Estimates, from a fitted model

Each compound, then its ML-estimated energy of formation [eV/atom]
K2Sm2CuI6Br4: -1.6
potassium tetrafluoroiodate: -2.0
Zr0.03Ti0.97H1.5: -0.46
WO4: -1.6
TiBr1.4Cl0.1: -1.3
Pd7Ga2: -0.50
Hf3C2: -1.0
SrAlSiO4F: -3.6
Ge(WO4)2: -2.1
Tb6Ca3B2O15: -3.6
TaSe1.14Te0.86: -0.69
AlP0.9As0.1: -0.80
Fe2Al3: -0.30
KV3Cd3O11 (space group P21/c): -2.1
As3Rb3Sb2: -0.42
AgCl2K: -1.4
K2Te2O7: -1.5
GdCo8.73Rh0.27Si4: -0.50
Sn3.8878Ge0.1202P2.92: -0.12
ferric iodide: -0.30
In0.1Cr1.11Te2: -0.38
NaH2ClO: -1.5
Mn3Al2Ge3O12 (space group Ia-3d): -2.4
NdKCs2Cl6: -2.5
ScCsSiO4: -3.3
LaGa2N3: -1.0
In2TlNa2F11: -2.6
MoCa3C3O9: -2.3
FeGeRh2: -0.41
Ni3In2: -0.22
K15Si4: -0.06
Zn2CH2O5: -1.5